ML estimates.

ML-r²SCAN run on Pd3Tc on amorphous ZrO2 (remark: a learned potential made the glass; this method failed a lab check) finished: effective work function = 4.63 eV
ML-r²SCAN run on Ga3Pd on amorphous ZrO2 (remark: a learned potential made the glass; this method failed a lab check) finished: effective work function = 3.93 eV